# Estimates from a network trained on simulations for known or invented materials (not simulated directly)

[ML-DFT-r2SCAN] Bi2Si4O11 (No. 15), neutral oxygen vacancy defect (VO), O-rich regime: formation energy = 4.78 eV
[ML-r2SCAN+rVV10] amorphous Al54As37B9 oxide (remark: a learned potential made the glass): density (d) = 3.56 g cm⁻³
[ML-r2SCAN+rVV10] interface between Sn (100) and V-terminated cubic perovskite-type SrVO3 (001) (remark: this method failed a lab check): ideal work of separation (W_sep) = 0.74 J/m^2
[ML-r2SCAN+rVV10 with HSE06 band edges] interface between Pd (001) and C (111) (diamond type): φBn = 3.92 eV